Estimates, from a fitted model

The ML-estimated incompressibility of Ca2GeO6Ti is 243 GPa.

The ML-estimated bulk modulus of cubic MgVSb (magnesium vanadium antimonide) (space group F-43m, no. 216) has a value of 52 gigapascals.

BaMg2Ag2NiF10 is associated with an ML-estimated bulk modulus of 64 GPa.

# room-temperature ML-estimated bulk modulus for V0.97Ge0.1Sb1.9
value = '71 GPa'

The ML-estimated bulk modulus of Be4Ge2O7(OH)2 is close to 49.2 GPa.

The ML-estimated bulk modulus of CrMn2B4 is 205 GPa.

- hexagonal Pb0.6Fe0.4Cl3.1 (lead iron chloride) [P6_3/mcm, no. 193]: ML-estimated incompressibility ~ 23.1 GPa

For the model, NaZn4P3 (sodium zinc phosphide) gets an ML-estimated polycrystalline bulk modulus of 57 GPa.

Room-temperature ML-estimated bulk modulus B of GdP2Os2: 136 GPa

OK so Sn0.539Nb3Te3.9O0.1 has an ML-estimated bulk modulus of 69 GPa.